Machine-learning estimates, not calculations

Formula	Symmetry	System	Method	Remark	Result
monoclinic HfO2	P21/c	V_O vacancy paired with a N atom at an interstitial site	surrogate HSE06	shallow levels aren't counted	thermodynamic -1/-3 level above the valence band 5.23 eV
4H-SiC	-	1NN complex of interstitial F with Mg substituting for Si	surrogate HSE06	-	fixed-charge binding energy for Mg_Si(-2) + F_i(+1) → Mg_Si–F_i(-1) 2.17 eV
wurtzite GaN	-	Cd on Ga's site next to Y on Ga's site	surrogate HSE06	-	binding energy when E_F lies at the valence band's top 0.05 eV